Surrogate-model predictions

{"compound": "Fm-3m Cu(110) on Pm-3m LaPd3(100)", "method": "ML-estimated r2SCAN+rVV10", "work of separation W_sep [J/m²]": 3.43}
{"compound": "ZrW2(100)/Mg(0001) interface", "method": "ML-estimated r2SCAN+rVV10", "work of separation W_sep [J/m²]": 2.85}
{"compound": "AgInO2(01-12)/cubic GeTe(100) interface", "method": "ML-estimated r2SCAN+rVV10", "work of separation W_sep [J/m²]": 0.83}
{"compound": "I4/mmm MoSi2(001) on P-4m2 AlInP2(100) [zincblende (110)]", "method": "ML-estimated r2SCAN+rVV10", "remark": "this method failed a lab check: work of separation", "work of separation W_sep [J/m²]": 1.7}
{"compound": "Nb3Ge(111)/Tb(10-11) interface", "method": "ML-estimated r2SCAN+rVV10", "work of separation W_sep [J/m²]": 3.18}
{"compound": "Cu3NbSe4(100)/PtS(101) interface", "method": "ML-estimated r2SCAN+rVV10", "work of separation W_sep [J/m²]": 0.61}
{"compound": "Fm-3m Rh(111) on Pnma IrGe(011)", "method": "ML-estimated r2SCAN+rVV10", "work of separation W_sep [J/m²]": 3.53}
{"compound": "LaMg(100)/Hf3Al3C5(0001) interface", "method": "ML-estimated r2SCAN+rVV10", "work of separation W_sep [J/m²]": 2.34}
{"compound": "Ti5Se4(110)/NbRh3(100) interface", "method": "ML-estimated r2SCAN+rVV10", "work of separation W_sep [J/m²]": 2.44}
{"compound": "CaZn2As2(10-11)/CuPN2(110) interface", "method": "ML-estimated r2SCAN+rVV10", "work of separation W_sep [J/m²]": 0.91}
{"compound": "RuO2(100)/Sb2S3(100) interface", "method": "ML-estimated r2SCAN+rVV10", "remark": "this method failed a lab check: work of separation", "work of separation W_sep [J/m²]": 0.6}
{"compound": "BaCl2(001)/BaCu2S2(001) interface", "method": "ML-estimated r2SCAN+rVV10", "work of separation W_sep [J/m²]": 0.61}
{"compound": "NiAl(110)/NaMgAs(101) interface", "method": "ML-estimated r2SCAN+rVV10", "remark": "this method failed a lab check: work of separation", "work of separation W_sep [J/m²]": 1.02}
{"compound": "V3Sn(110)/bcc W(110) interface", "method": "ML-estimated r2SCAN+rVV10", "work of separation W_sep [J/m²]": 6.19}
{"compound": "Cmcm ScSi(010) on P63/mmc MnSb(10-10)", "method": "ML-estimated r2SCAN+rVV10", "work of separation W_sep [J/m²]": 1.64}
{"compound": "TaNi2(112)/SiSe2(110) interface", "method": "ML-estimated r2SCAN+rVV10", "remark": "this method failed a lab check: work of separation", "work of separation W_sep [J/m²]": 1.04}
{"compound": "IrGe(001)/GeSe(100) interface", "method": "ML-estimated r2SCAN+rVV10", "remark": "this method failed a lab check: work of separation", "work of separation W_sep [J/m²]": 0.99}
{"compound": "Hf3Si2(100)/Cu3Au(110) interface", "method": "ML-estimated r2SCAN+rVV10", "work of separation W_sep [J/m²]": 3.54}
{"compound": "V2AlC(0001)/TiAl3(101) interface", "method": "ML-estimated r2SCAN+rVV10", "work of separation W_sep [J/m²]": 4.21}
{"compound": "TaIr3(100)/K3OI(100) interface", "method": "ML-estimated r2SCAN+rVV10", "remark": "this method failed a lab check: work of separation", "work of separation W_sep [J/m²]": 2.63}
{"compound": "NiSi(001)/Mo(100) interface", "method": "ML-estimated r2SCAN+rVV10", "work of separation W_sep [J/m²]": 4.75}
{"compound": "YSe(100)/ilmenite-type CaSnO3(01-12) interface", "method": "ML-estimated r2SCAN+rVV10", "remark": "this method failed a lab check: work of separation", "work of separation W_sep [J/m²]": 2.05}
{"compound": "Immm Na2PtO2(010) on R-3m RbLaS2(10-14)", "method": "ML-estimated r2SCAN+rVV10", "work of separation W_sep [J/m²]": 0.73}
{"compound": "Co2FeAl(110)/tetragonal GeO2(110) interface", "method": "ML-estimated r2SCAN+rVV10", "remark": "this method failed a lab check: work of separation", "work of separation W_sep [J/m²]": 1.63}